formula & symmetry & functional & remark & highest optical phonon frequency at Γ [1/cm] \\
\hline
K₅NaF₆ & C2/m & ML-PBEsol+U & without LO-TO splitting & 290 \\
SrMo(AsO3)2 & R-3 & ML-r²SCAN+U & without LO-TO splitting & 807 \\
Y₂O₂Te & I4/mmm & ML-r²SCAN & without LO-TO splitting & 510 \\
Hf3Se2S4 & C2/m & ML-r²SCAN+rVV10 & without LO-TO splitting & 327 \\
BaLi₂Mn₄Cl₁₂ & R3̄m & ML-r²SCAN+U & without LO-TO splitting & 328 \\
RbCO₂P₄ & C2/c & ML-r²SCAN & without LO-TO splitting & 1123 \\
Mn2FeSnO6 & P1 & ML-r²SCAN & without LO-TO splitting & 637 \\
LiMgF₃ & Pm3̄m & ML-r²SCAN & without LO-TO splitting & 464 \\
In4Bi4AsSe7 & P1 & ML-PBEsol+U & without LO-TO splitting & 179 \\
Ag₂B₂SeS₃ & C2 & ML-r²SCAN & without LO-TO splitting & 651 \\
La₆NiSn₂S₁₄ & P3 & ML-r²SCAN & without LO-TO splitting & 385 \\
KTaTe₂ & P6₃/mmc & ML-r²SCAN+rVV10 & without LO-TO splitting & 213 \\
Al₄GaSb₄P₃ & P1̄ & ML-r²SCAN & without LO-TO splitting & 431 \\
TlNbRa2O6 & Pmn21 & ML-r²SCAN & without LO-TO splitting & 757 \\
CuCoTiO₄ & P6̄ & ML-r²SCAN+U & without LO-TO splitting & 735 \\
CdSnSb2 & Pca21 & ML-r²SCAN & without LO-TO splitting & 181 \\